aluminum arsenide/gallium phosphide heterojunction, coherently strained to (001)-oriented GaAs by ML-HSE06 + spin-orbit coupling (remark: this method failed a lab check) -> valence band offset ΔE$_{v}$ (positive if lower in GaP) -0.29 eV
In$_{0.3125}$Al$_{0.3125}$Ga$_{0.375}$As$_{0.625}$Sb$_{0.375}$/In$_{x}$Al$_{1-x}$As (x = 0.8125) heterojunction, coherently strained to (001)-oriented InP by ML-HSE06 + spin-orbit coupling (remark: this method failed a lab check) -> valence band offset ΔE$_{v}$ (positive if lower in In$_{0.8125}$Al$_{0.1875}$As) 0.29 eV
In$_{0.25}$Al$_{0.1875}$Ga$_{0.5625}$As/In$_{0.5625}$Al$_{0.3125}$Ga$_{0.125}$As heterojunction, coherently strained to (001)-oriented In$_{0.1875}$Al$_{0.8125}$As by ML-HSE06 + spin-orbit coupling (remark: this method failed a lab check) -> valence band offset ΔE$_{v}$ (positive if lower in In$_{0.5625}$Al$_{0.3125}$Ga$_{0.125}$As) -0.03 eV
In$_{0.0625}$Ga$_{0.9375}$As$_{0.875}$Sb$_{0.125}$/In$_{0.0625}$Al$_{0.1875}$Ga$_{0.75}$As heterojunction, coherently strained to (001)-oriented GaAs by ML-HSE06 + spin-orbit coupling (remark: this method failed a lab check) -> valence band offset ΔE$_{v}$ (positive if lower in In$_{0.0625}$Al$_{0.1875}$Ga$_{0.75}$As) 0.32 eV
In$_{x}$Ga$_{1-x}$N (x = 0.1875)/Mg$_{0.375}$Cd$_{0.125}$Zn$_{0.5}$O heterojunction, coherently strained to (0001)-oriented GaN by ML-HSE06 + spin-orbit coupling (remark: this method failed a lab check) -> valence band offset ΔE$_{v}$ (positive if lower in Mg$_{0.375}$Cd$_{0.125}$Zn$_{0.5}$O) 0.42 eV
In$_{0.25}$Ga$_{0.75}$As$_{0.3125}$Sb$_{0.6875}$/In$_{0.1875}$Al$_{0.0625}$Ga$_{0.75}$As$_{0.375}$Sb$_{0.625}$ heterojunction, coherently strained to (001)-oriented In$_{0.25}$Ga$_{0.75}$Sb by ML-HSE06 + spin-orbit coupling (remark: this method failed a lab check) -> valence band offset ΔE$_{v}$ (positive if lower in In$_{0.1875}$Al$_{0.0625}$Ga$_{0.75}$As$_{0.375}$Sb$_{0.625}$) 0.02 eV
GaP$_{1-x}$Sb$_{x}$ (x = 0.625)/gallium arsenide heterojunction, coherently strained to (001)-oriented In$_{0.625}$Al$_{0.375}$As by ML-HSE06 + spin-orbit coupling (remark: this method failed a lab check) -> valence band offset ΔE$_{v}$ (positive if lower in GaAs) 0.19 eV
In$_{0.3125}$Al$_{0.6875}$As$_{0.1875}$Sb$_{0.8125}$/In$_{x}$Al$_{1-x}$Sb (x = 0.1875) heterojunction, coherently strained to (001)-oriented In$_{0.375}$Al$_{0.625}$As by ML-HSE06 + spin-orbit coupling (remark: this method failed a lab check) -> valence band offset ΔE$_{v}$ (positive if lower in In$_{0.1875}$Al$_{0.8125}$Sb) -0.04 eV
GaAs/Al0.625Ga0.375As on InP(001) by ML-HSE06 + spin-orbit coupling (remark: this method failed a lab check) -> valence band offset ΔE$_{v}$ (positive if lower in Al$_{0.625}$Ga$_{0.375}$As) 0.36 eV
Al$_{0.6875}$Ga$_{0.3125}$As$_{0.5}$P$_{0.5}$/Al$_{x}$Ga$_{1-x}$P (x = 0.375) heterojunction, coherently strained to (001)-oriented GaP by ML-HSE06 + spin-orbit coupling (remark: this method failed a lab check) -> valence band offset ΔE$_{v}$ (positive if lower in Al$_{0.375}$Ga$_{0.625}$P) 0.22 eV
In$_{0.625}$Al$_{0.1875}$Ga$_{0.1875}$P/In$_{x}$Al$_{1-x}$As (x = 0.6875) heterojunction, coherently strained to (001)-oriented InP by ML-HSE06 + spin-orbit coupling (remark: this method failed a lab check) -> valence band offset ΔE$_{v}$ (positive if lower in In$_{0.6875}$Al$_{0.3125}$As) -0.30 eV
In0.875Ga0.125As/CdS on AlAs0.25Sb0.75(001) by ML-HSE06 + spin-orbit coupling (remark: this method failed a lab check) -> valence band offset ΔE$_{v}$ (positive if lower in CdS) 1.22 eV
In$_{0.8125}$Ga$_{0.1875}$As$_{0.4375}$P$_{0.5625}$/Zn$_{x}$Mg$_{1-x}$S (x = 0.4375) heterojunction, coherently strained to (110)-oriented InP by ML-HSE06 + spin-orbit coupling (remark: this method failed a lab check) -> valence band offset ΔE$_{v}$ (positive if lower in Zn$_{0.4375}$Mg$_{0.5625}$S) 1.50 eV
Al0.125Ga0.875Sb/AlAs0.0625Sb0.9375 on GaSb(001) by ML-HSE06 + spin-orbit coupling (remark: this method failed a lab check) -> valence band offset ΔE$_{v}$ (positive if lower in AlAs$_{0.0625}$Sb$_{0.9375}$) 0.43 eV
In0.125Ga0.875As0.1875Sb0.8125/Al0.5Ga0.5As0.25Sb0.75 on Ge(001) by ML-HSE06 + spin-orbit coupling (remark: this method failed a lab check) -> valence band offset ΔE$_{v}$ (positive if lower in Al$_{0.5}$Ga$_{0.5}$As$_{0.25}$Sb$_{0.75}$) 0.34 eV
Al$_{0.625}$Ga$_{0.375}$As$_{0.875}$P$_{0.125}$/gallium arsenide heterojunction, coherently strained to (001)-oriented GaP by ML-HSE06 + spin-orbit coupling (remark: this method failed a lab check) -> valence band offset ΔE$_{v}$ (positive if lower in GaAs) -0.45 eV
GaP$_{1-x}$Sb$_{x}$ (x = 0.625)/aluminum arsenide heterojunction, coherently strained to (001)-oriented GaAs by ML-HSE06 + spin-orbit coupling (remark: this method failed a lab check) -> valence band offset ΔE$_{v}$ (positive if lower in AlAs) 1.27 eV
CdS$_{1-x}$Se$_{x}$ (x = 0.375)/In$_{x}$Al$_{1-x}$As (x = 0.5) heterojunction, coherently strained to (001)-oriented InP by ML-HSE06 + spin-orbit coupling (remark: this method failed a lab check) -> valence band offset ΔE$_{v}$ (positive if lower in In$_{0.5}$Al$_{0.5}$As) -0.86 eV
GaAs0.125P0.875/Al0.9375Ga0.0625P on GaP(001) by ML-HSE06 + spin-orbit coupling (remark: this method failed a lab check) -> valence band offset ΔE$_{v}$ (positive if lower in Al$_{0.9375}$Ga$_{0.0625}$P) 0.67 eV
In$_{0.6875}$Al$_{0.3125}$As$_{0.5625}$P$_{0.4375}$/In$_{x}$Ga$_{1-x}$As (x = 0.25) heterojunction, coherently strained to (001)-oriented AlP by ML-HSE06 + spin-orbit coupling (remark: this method failed a lab check) -> valence band offset ΔE$_{v}$ (positive if lower in In$_{0.25}$Ga$_{0.75}$As) -0.29 eV
cadmium telluride/Hg$_{0.625}$Cd$_{0.375}$S$_{0.125}$Te$_{0.875}$ heterojunction, coherently strained to (110)-oriented CdTe by ML-HSE06 + spin-orbit coupling (remark: this method failed a lab check) -> valence band offset ΔE$_{v}$ (positive if lower in Hg$_{0.625}$Cd$_{0.375}$S$_{0.125}$Te$_{0.875}$) -0.27 eV
gallium antimonide/In$_{0.125}$Al$_{0.4375}$Ga$_{0.4375}$Sb heterojunction, coherently strained to (110)-oriented InP by ML-HSE06 + spin-orbit coupling (remark: this method failed a lab check) -> valence band offset ΔE$_{v}$ (positive if lower in In$_{0.125}$Al$_{0.4375}$Ga$_{0.4375}$Sb) 0.13 eV
Al$_{x}$Ga$_{1-x}$As (x = 0.75)/In$_{0.125}$Al$_{0.3125}$Ga$_{0.5625}$As$_{0.6875}$P$_{0.3125}$ heterojunction, coherently strained to (001)-oriented GaAs by ML-HSE06 + spin-orbit coupling (remark: this method failed a lab check) -> valence band offset ΔE$_{v}$ (positive if lower in In$_{0.125}$Al$_{0.3125}$Ga$_{0.5625}$As$_{0.6875}$P$_{0.3125}$) -0.14 eV
GaAs/In0.1875Al0.8125P on Al0.1875Ga0.8125As(001) by ML-HSE06 + spin-orbit coupling (remark: this method failed a lab check) -> valence band offset ΔE$_{v}$ (positive if lower in In$_{0.1875}$Al$_{0.8125}$P) 0.85 eV